We used a machine-learned model to estimate what the named method would give for every value below; these are not calculations or measurements. Some random noise has been added.

For the Al-on-Si substitution at the SiGe(001) face beneath a layer of Cr3Ge (remark: an idealized interface), surrogate r2SCAN gives the interfacial segregation energy as -1.1 eV.
Density functional theory with surrogate r2SCAN puts the best-site segregation energy for B substituting for Si at the interface of V5Si3 on SiGe(001) (remark: an idealized interface) at about -1.8 eV.
Within surrogate r2SCAN, the solute segregation energy (energy with the dopant at its preferred interface site less that with it in the semiconductor) for N occupying one Ge site at the ZrSi/Ge(001) interface (remark: an idealized interface) comes to -3.68 eV.
Surrogate r2SCAN | an interface between BaGe6 and Si(110) containing an extra Au atom between lattice sites (remark: an idealized interface) | minimum segregation energy (interface minus semiconductor interior, at the most favourable site) | -3.3 eV
The interfacial segregation energy for Pd at an interstitial site at the buried interface of Mg-covered Si(001) (remark: an idealized interface), according to surrogate r2SCAN, is about -1.9 eV.
The table lists the surrogate r2SCAN solute segregation energy (energy with the dopant at its preferred interface site less that with it in the semiconductor) for the Bi-on-Si substitution placed at the Cr-on-Si(111) interface (remark: an idealized interface) as -1.2 eV.
Going by surrogate r2SCAN, the solute segregation energy (energy with the dopant at its preferred interface site less that with it in the semiconductor) for an interstitial Zn atom at the plane of contact between Cd (hcp) and Si(001) (remark: an idealized interface) should be -1.70 eV.
When one vanadium atom in an interstitial position sitting between the Mo film and the Si(110) surface (remark: an idealized interface) is treated with surrogate r2SCAN, the bulk-to-interface transfer energy (dopant energy at the best interface site minus that in the semiconductor) is about -2.8 eV.
According to surrogate r2SCAN, the energy of segregation (dopant at the optimal interface site minus dopant in the semiconductor) for substitutional S on the Si site placed at the Re-on-Si(110) interface (remark: an idealized interface) equals -2.44 eV.
In surrogate r2SCAN, the minimum segregation energy (interface minus semiconductor interior, at the most favourable site) associated with substitutional Sn on the Si site at the interface of NiB on Si(110) (remark: an idealized interface) is -0.15 eV.
For an interface between HfN and Si(111) containing a single F interstitial (remark: an idealized interface), we find the surrogate r2SCAN dopant segregation energy (positive if the dopant prefers the semiconductor interior to every interface site) to be -2.7 eV.
We report the surrogate r2SCAN segregation energy for the H interstitial at the junction of C49-TiSi2 (C49) and Ge(001) (remark: an idealized interface) as -0.96 eV.
For a system consisting of Te at a site normally held by Ge at the boundary between Ge(111) and a film of NiSi (remark: an idealized interface), the surrogate r2SCAN dopant segregation energy (best interface site relative to the semiconductor interior, negative if the interface is preferred) is about -2.1 eV.
The interfacial segregation energy (energy at the preferred interface site, taking the semiconductor interior as zero) for the Hf_i defect at the ScPd3/Si(111) interface (remark: an idealized interface), according to surrogate r2SCAN, is about -3.5 eV.
With surrogate r2SCAN, the solute segregation energy (energy with the dopant at its preferred interface site less that with it in the semiconductor) for a single As atom replacing Si at the interface of Si(111) with an overlayer of Y2In (remark: an idealized interface) is -1.71 eV.
When Al substituting for Si at the interface of TaNi2 on Si(111) (remark: an idealized interface) is treated with surrogate r2SCAN, the interface segregation energy (lowest-energy interface site minus semiconductor bulk site) is -1.5 eV.
The table lists the surrogate r2SCAN segregation energy (energy change on moving the dopant from inside the semiconductor to its most stable interface site) for Bi occupying one Si site at the Si(110) face beneath a layer of Al (remark: an idealized interface) as -1.3 eV.
